A fitted model's guesses for real and hypothetical materials (not calculations)

We ran ML-DFT-r2SCAN on La5Co2Au in I4/mcm and found that its resistivity–mean free path product along the worst axis is 32.5 ×10⁻¹⁶ Ω m².

When MnAu4 in I4/m is calculated with ML-DFT-r2SCAN, the resistivity–mean free path product along the worst axis is 12.6 ×10⁻¹⁶ Ω m².

When LaPd2Ga in Pnma is calculated with ML-DFT-r2SCAN, the resistivity–mean free path product along the worst axis is 29.3 ×10⁻¹⁶ Ω m².

We ran ML-DFT-r2SCAN on In2CuAu in P4/mmm and found that its resistivity–mean free path product along the worst axis is 9.5 ×10⁻¹⁶ Ω m².

We ran ML-DFT-r2SCAN on Y2Ni2Bi in P4/mmm and found that its resistivity–mean free path product along the worst axis is 21.2 ×10⁻¹⁶ Ω m².

When Mg4PtPd2Au in R-3m is calculated with ML-DFT-r2SCAN, the resistivity–mean free path product along the worst axis is 10.6 ×10⁻¹⁶ Ω m².

When Ba5Nb4Si5Ge3P2W6 in C2 is calculated with ML-DFT-r2SCAN, the resistivity–mean free path product along the worst axis is 72 ×10⁻¹⁶ Ω m².

We ran ML-DFT-r2SCAN on Y2Ni4RuGe3 in P-4m2 and found that its resistivity–mean free path product along the worst axis is 33.4 ×10⁻¹⁶ Ω m².

We ran ML-DFT-r2SCAN on La3Rh2PtZn3 in P-62m and found that its resistivity–mean free path product along the worst axis is 23.5 ×10⁻¹⁶ Ω m².

When Hf2Pt6Pd3Ag in P4/mmm is calculated with ML-DFT-r2SCAN, the resistivity–mean free path product along the worst axis is 25.3 ×10⁻¹⁶ Ω m².

We ran ML-DFT-r2SCAN on AuIn5 in C2/m and found that its resistivity–mean free path product along the worst axis is 13.5 ×10⁻¹⁶ Ω m².

We ran ML-DFT-r2SCAN on Y3SbO in Cmcm and found that its resistivity–mean free path product along the worst axis is 57 ×10⁻¹⁶ Ω m².

When Mo2GaC in C2/m is calculated with ML-DFT-r2SCAN, the resistivity–mean free path product along the worst axis is 24.5 ×10⁻¹⁶ Ω m².

We ran ML-DFT-r2SCAN on Ra3Ta2Al12Co12W in C2 and found that its resistivity–mean free path product along the worst axis is 86 ×10⁻¹⁶ Ω m².

When Y12Th2Co11Ge2 in P1 is calculated with ML-DFT-r2SCAN, the resistivity–mean free path product along the worst axis is 83 ×10⁻¹⁶ Ω m².

When Fe2CoAl in P4/nmm is calculated with ML-DFT-r2SCAN, the resistivity–mean free path product along the worst axis is 13.7 ×10⁻¹⁶ Ω m².

When Al5Ga10Ag21Pd9 in P3m1 is calculated with ML-DFT-r2SCAN, the resistivity–mean free path product along the worst axis is 22.3 ×10⁻¹⁶ Ω m².

We ran ML-DFT-r2SCAN on V2Cr3Cu2Se10 in C2/m and found that its resistivity–mean free path product along the worst axis is 71 ×10⁻¹⁶ Ω m².

When SnNiAl5 in P4/mmm is calculated with ML-DFT-r2SCAN, the resistivity–mean free path product along the worst axis is 12.9 ×10⁻¹⁶ Ω m².

We ran ML-DFT-r2SCAN on Y5Fe2Ni2Bi in P4/nmm and found that its resistivity–mean free path product along the worst axis is 59 ×10⁻¹⁶ Ω m².

We ran ML-r2SCAN+rVV10 on La6BiP2S3 in C2/m and found that its resistivity–mean free path product along the worst axis is 32.1 ×10⁻¹⁶ Ω m².

We ran ML-DFT-r2SCAN on In3Al4Sn2 in P-1 and found that its resistivity–mean free path product along the worst axis is 12.7 ×10⁻¹⁶ Ω m².

When Mg2AuZn2 in P4/mbm is calculated with ML-DFT-r2SCAN, the resistivity–mean free path product along the worst axis is 12.9 ×10⁻¹⁶ Ω m².

We ran ML-DFT-r2SCAN on ScPt2Mg10 in Fmmm and found that its resistivity–mean free path product along the worst axis is 16.6 ×10⁻¹⁶ Ω m².